Surrogate-model predictions

ML-estimated r²SCAN+rVV10 gives cubic SrPd2 (111)/tetragonal Sr4P2O (001) (remark: this method failed a lab check: work of separation) a W_sep of 1.62 J/m2. ML-estimated r²SCAN+rVV10 gives I4/mmm Gd2BiO2(101) on Pmn21 Cu2ZnSiS4(010) (remark: this method failed a lab check: work of separation) a W_sep of 0.79 J/m2. ML-estimated r²SCAN+rVV10 predicts that rhombohedral SbI3 (0001)/cubic Rb2TeCl6 (111) has a W_sep of 0.22 J/m2. ML-estimated r²SCAN+rVV10 predicts that orthorhombic La3TaO7 (100)/orthorhombic K2Se3 (010) has a W_sep of 1.26 J/m2. ML-estimated r²SCAN+rVV10 predicts that L10 MnPt (001)/orthorhombic LaAsTe (001) (remark: this method failed a lab check: work of separation) has a W_sep of 2.04 J/m2. ML-estimated r²SCAN+rVV10 predicts that cubic SrTiO3 (100)/tetragonal LaCuOS (001) has a W_sep of 1.64 J/m2. ML-estimated r²SCAN+rVV10 gives Im-3m Nb(100) on I41/amd YPO4(110) (remark: this method failed a lab check: work of separation) a W_sep of 1.3 J/m2. ML-estimated r²SCAN+rVV10 predicts that RuAl (110) bonded to Ta-terminated TaN (10−11) (tungsten carbide type) (remark: this method has passed no lab check, and failed one on pairs that react) has a W_sep of 4.5 J/m2. ML-estimated r²SCAN+rVV10 gives I4/mmm In(001) on Fd-3m LaMg2(100) a W_sep of 2.42 J/m2. ML-estimated r²SCAN+rVV10 gives Pm-3m NbO(100) on Pnma CaSc2O4(001) (remark: this method failed a lab check: work of separation) a W_sep of 1.99 J/m2. ML-estimated r²SCAN+rVV10 gives Ni (111) bonded to anti-CdI2-structured Ta2C (01−12) (remark: this method has passed no lab check, and failed one on pairs that react) a W_sep of 4.18 J/m2. ML-estimated r²SCAN+rVV10 predicts that fcc Ag (110)/CsCl-type NdCd (110) has a W_sep of 2.03 J/m2. ML-estimated r²SCAN+rVV10 gives hexagonal Ru2B3 (10-10)/D03 Fe3Al (110) a W_sep of 4.78 J/m2. ML-estimated r²SCAN+rVV10 predicts that cubic Ir (100)/orthorhombic BaPd (010) has a W_sep of 2.56 J/m2. ML-estimated r²SCAN+rVV10 predicts that trigonal SrMg2As2 (10-11)/cubic LuNiSb (110) has a W_sep of 0.99 J/m2. ML-estimated r²SCAN+rVV10 gives fcc Pt (100)/rock-salt KH (110) (remark: this method failed a lab check: work of separation) a W_sep of 2 J/m2.